Machine-learning estimates, not calculations

Calculations on Sr on Hf's site next to interstitial Ni in HfO2 (Pca21) with surrogate HSE06 yield a complex binding energy for Sr_Hf′′ + Niᵢ× ⇌ (Sr_Hf–Niᵢ)′′ (energy released on pairing) of 0.43 eV.

Calculations on a palladium–nitrogen defect pair (Pd_Si–Nᵢ) in elemental silicon with ML-estimated HSE06 yield a complex binding energy for Pd_Si× + Nᵢ• ⇌ (Pd_Si–Nᵢ)• (energy released on pairing) of 1.28 eV.

Calculations on a phosphorus–rhenium defect pair (P_Zr–Re_Zr) in monoclinic zirconium(IV) oxide (P2₁/c, No. 14) with ML-predicted HSE06 yield a complex binding energy for P_Zr′′′ + Re_Zr′ ⇌ (P_Zr–Re_Zr)′′′′ (energy released on pairing) of 0.33 eV.